The tabulated ML-estimated band gap of BrN<sub>2.34</sub>F<sub>0.66</sub> is 2.90 eV. Subject: Co<sub>11</sub>Zr<sub>9</sub> ML-estimated elastic constant C33
Hi, the value is 241 GPa. The ML-estimated bulk modulus of Hf<sub>3</sub>TaFe<sub>7.6</sub>Mn<sub>0.4</sub> has a value of 186 GPa. In GaPSe [P213], ML-estimated transverse velocity is 2.5 km/s.